Estimates from a network trained on simulations for possibly hypothetical materials (not simulated directly):

When monoclinic AgSc(TeO4)2 in C2/m is calculated with ML-r²SCAN shifted to the HSE06 gap, the ideal PCE at 0.5 μm absorber thickness (direct transitions only) is 13 %. We ran ML-r²SCAN shifted to the HSE06 gap on KRbAl2H8 in R-3m and found that its ideal PCE at 0.5 μm absorber thickness (direct transitions only) is 0 %. We ran ML-r²SCAN shifted to the HSE06 gap on orthorhombic Ag2SiTeS2 in Amm2 and found that its ideal PCE at 0.5 μm absorber thickness (direct transitions only) is 19 %. When orthorhombic ordered K0.5Na0.5FeCl4 in Pccn is calculated with ML-r²SCAN+rVV10 shifted to the HSE06 gap, the ideal PCE at 0.5 μm absorber thickness (direct transitions only) is 1 %. When Li6In2Se3S3 in Pnma is calculated with ML-r²SCAN shifted to the HSE06 gap, the ideal PCE at 0.5 μm absorber thickness (direct transitions only) is 5 %. We ran ML-r²SCAN shifted to the HSE06 gap on triclinic Ag2HF3 in P-1 and found that its ideal PCE at 0.5 μm absorber thickness (direct transitions only) is 2 %. When triclinic AlZnGa3P4Se in P-1 is calculated with ML-r²SCAN shifted to the HSE06 gap, the ideal PCE at 0.5 μm absorber thickness (direct transitions only) is 6 %. When cubic Ba3YP3 in P2_13 is calculated with ML-r²SCAN+rVV10 shifted to the HSE06 gap, the ideal PCE at 0.5 μm absorber thickness (direct transitions only) is 27 %. We ran ML-r²SCAN+U shifted to the HSE06 gap on tetragonal BaCoF5 in P4_2/mnm and found that its ideal PCE at 0.5 μm absorber thickness (direct transitions only) is 0 %. When Cs2OsO5 in Fmm2 is calculated with ML-r²SCAN+rVV10 shifted to the HSE06 gap, the ideal PCE at 0.5 μm absorber thickness (direct transitions only) is 2 %. When triclinic Sr2CoZrO6 in P-1 is calculated with ML-r²SCAN+U shifted to the HSE06 gap, the ideal PCE at 0.5 μm absorber thickness (direct transitions only) is 7 %. When Na4PbPdO6 in C2 is calculated with ML-r²SCAN shifted to the HSE06 gap, the ideal PCE at 0.5 μm absorber thickness (direct transitions only) is 2 %. When trigonal Cs2Os(PS4)2 in P-3m1 is calculated with ML-r²SCAN+U shifted to the HSE06 gap, the ideal PCE at 0.5 μm absorber thickness (direct transitions only) is 20 %. We ran ML-r²SCAN+rVV10 shifted to the HSE06 gap on monoclinic Na2CeSbSe4 in P2/m and found that its ideal PCE at 0.5 μm absorber thickness (direct transitions only) is 12 %. When monoclinic Rb2Mn2S3 in C2/c is calculated with ML-r²SCAN shifted to the HSE06 gap, the ideal PCE at 0.5 μm absorber thickness (direct transitions only) is 1 %. We ran ML-r²SCAN+rVV10 shifted to the HSE06 gap on triclinic C8H8EuVO9 in P-1 and found that its ideal PCE at 0.5 μm absorber thickness (direct transitions only) is 11 %. We ran ML-r²SCAN shifted to the HSE06 gap on KNaCdO2 in C2/m and found that its ideal PCE at 0.5 μm absorber thickness (direct transitions only) is 14 %. When triclinic ordered ZnSn0.125Si0.875Sb0.5As1.5 in P1 is calculated with ML-r²SCAN shifted to the HSE06 gap, the ideal PCE at 0.5 μm absorber thickness (direct transitions only) is 26 %. We ran ML-r²SCAN shifted to the HSE06 gap on triclinic LaYGa4Bi2O12 in P1 and found that its ideal PCE at 0.5 μm absorber thickness (direct transitions only) is 0 %. When monoclinic Bi4CrWO12 in C2 is calculated with ML-r²SCAN+U shifted to the HSE06 gap, the ideal PCE at 0.5 μm absorber thickness (direct transitions only) is 3 %. We ran ML-r²SCAN shifted to the HSE06 gap on Al6Ga7Ag8SbO25 in P1 and found that its ideal PCE at 0.5 μm absorber thickness (direct transitions only) is 7 %. When beta-UO2(OH)2 is calculated with ML-r²SCAN+rVV10 shifted to the HSE06 gap, the ideal PCE at 0.5 μm absorber thickness (direct transitions only) is 0 %. We ran ML-r²SCAN shifted to the HSE06 gap on rhombohedral SrZn2V2O8 in R-3 and found that its ideal PCE at 0.5 μm absorber thickness (direct transitions only) is 0 %. We ran ML-r²SCAN shifted to the HSE06 gap on trigonal ZnSiWO6 in P-31c and found that its ideal PCE at 0.5 μm absorber thickness (direct transitions only) is 0 %. When NaRh(SeO4)2 in C2/m is calculated with ML-r²SCAN shifted to the HSE06 gap, the ideal PCE at 0.5 μm absorber thickness (direct transitions only) is 1 %. When monoclinic KNaScNbSe4 in Cc is calculated with ML-r²SCAN+rVV10 shifted to the HSE06 gap, the ideal PCE at 0.5 μm absorber thickness (direct transitions only) is 29 %. We ran ML-r²SCAN shifted to the HSE06 gap on K3AgPt2O6 in C2/m and found that its ideal PCE at 0.5 μm absorber thickness (direct transitions only) is 4 %. We ran ML-r²SCAN+rVV10 shifted to the HSE06 gap on orthorhombic CaYAgTeS2 in Cmcm and found that its ideal PCE at 0.5 μm absorber thickness (direct transitions only) is 13 %. When cubic Na6CaBr8 in Fm-3m is calculated with ML-r²SCAN shifted to the HSE06 gap, the ideal PCE at 0.5 μm absorber thickness (direct transitions only) is 0 %. When trigonal FrTlF2 in P-3m1 is calculated with ML-r²SCAN shifted to the HSE06 gap, the ideal PCE at 0.5 μm absorber thickness (direct transitions only) is 0 %. We ran ML-r²SCAN+rVV10 shifted to the HSE06 gap on monoclinic C18H12P2S2 in C2 and found that its ideal PCE at 0.5 μm absorber thickness (direct transitions only) is 0 %. When monoclinic NaScTi2B2O9 in P2_1/c is calculated with ML-r²SCAN shifted to the HSE06 gap, the ideal PCE at 0.5 μm absorber thickness (direct transitions only) is 0 %.